- AgGeNbO₅ (P4₁2₁2): ML-r2SCAN with spin–orbit coupling magnitude of the conduction-band spin splitting 0 meV